Machine-learning estimates, not calculations

ML-r2SCAN+rVV10 run on I4/mmm MoSi2(001) on P63/mmc Pr(0001) finished: ideal work of separation = 3.34 J/m²
ML-r2SCAN+rVV10 run on Fm-3m MnS(100) on R-3c LaAlO3(10-14) finished: ideal work of separation = 1.08 J/m²
ML-r2SCAN+rVV10 run on R-3m RbLuSe2 (10-14) covered by I41/amd Sn (110) (remark: this method failed a lab check: work of separation) finished: ideal work of separation = 0.45 J/m²
ML-r2SCAN+rVV10 run on I41/a CaMoO4 (001) covered by P4/nmm CaHBr (001) finished: ideal work of separation = 0.43 J/m²
ML-r2SCAN+rVV10 run on Pm-3m TmIn3(110) on Fd-3m HfW2(110) finished: ideal work of separation = 3.37 J/m²
ML-r2SCAN+rVV10 run on Pbca PdSe2 (001) covered by Fm-3m PbS (100) finished: ideal work of separation = 0.46 J/m²
ML-r2SCAN+rVV10 run on Fm-3m CaO (100) covered by Fd-3m ScNi2 (100) (remark: this method failed a lab check: work of separation) finished: ideal work of separation = 1.99 J/m²
ML-r2SCAN+rVV10 run on I4/mmm NbPd3 (001) covered by Cmcm ScGe (001) finished: ideal work of separation = 3.36 J/m²
ML-r2SCAN+rVV10 run on R-3m Sr3P2O8 (01-15) covered by I4/mmm BaO2 (110) finished: ideal work of separation = 0.8 J/m²
ML-r2SCAN+rVV10 run on R-3c LaCuO3 (11-20) covered by Pm-3m TiTc (110) finished: ideal work of separation = 5.39 J/m²
ML-r2SCAN+rVV10 run on Pm-3m TiIr3 (110) covered by P4/mbm Hf3Ge2 (111) finished: ideal work of separation = 5.21 J/m²
ML-r2SCAN+rVV10 run on Pm-3n Nb3Pt (110) covered by P6/mmm TaB2 (10-11) finished: ideal work of separation = 4.31 J/m²
ML-r2SCAN+rVV10 run on Cmcm CaSO4 (010) covered by P-62m Pt2Ge (10-10) (remark: this method failed a lab check: work of separation) finished: ideal work of separation = 0.38 J/m²
ML-r2SCAN+rVV10 run on Ir (111) on a V-terminated V2AlC (0001) substrate (remark: this method has passed no lab check, and failed one on pairs that react) finished: ideal work of separation = 6.29 J/m²
ML-r2SCAN+rVV10 run on Fm-3m Li3Sb(110) on F-43m CdS(110) finished: ideal work of separation = 0.82 J/m²
ML-r2SCAN+rVV10 run on Fm-3m CaTe (100) covered by Fm-3m LaBi (100) (remark: this method failed a lab check: work of separation) finished: ideal work of separation = 0.99 J/m²
ML-r2SCAN+rVV10 run on Pnma ScAlO3 (110) covered by R-3m Bi (01-15) (remark: this method failed a lab check: work of separation) finished: ideal work of separation = 0.48 J/m²
ML-r2SCAN+rVV10 run on P6/mmm LaZn5 (0001) covered by R-3m PdCoO2 (01-12) finished: ideal work of separation = 2.47 J/m²
ML-r2SCAN+rVV10 run on R-3m B13C2 (0001) covered by P4/mbm Hf3Si2 (110) finished: ideal work of separation = 4.92 J/m²
ML-r2SCAN+rVV10 run on Pbcn Rh2O3 (100) covered by P-62m Pt2Ge (10-10) (remark: this method failed a lab check: work of separation) finished: ideal work of separation = 2.07 J/m²
ML-r2SCAN+rVV10 run on P63/mmc Hf2S (0001) covered by P6/mmm ThNi2 (10-11) finished: ideal work of separation = 3.58 J/m²
ML-r2SCAN+rVV10 run on Pnma Sb2Se3 (100) covered by Pbam PbZrO3 (100) finished: ideal work of separation = 0.43 J/m²
ML-r2SCAN+rVV10 run on Fd-3m LaRh2 (111) covered by P63/mmc Ta4AlC3 (0001) finished: ideal work of separation = 3.3 J/m²
ML-r2SCAN+rVV10 run on Pnma LaInO3 (001) covered by Fm-3m Pd (110) (remark: this method failed a lab check: work of separation) finished: ideal work of separation = 1.71 J/m²